Machine-learning estimates, not calculations

Task: estimate the ML-estimated HSE06 result for a nearest-neighbor Nb_Hf–F_O pair in monoclinic HfO2 [P2_1/c, No. 14] (remark: shallow levels aren't counted).
Answer: (2+/+) charge transition level above the VBM 3.39 eV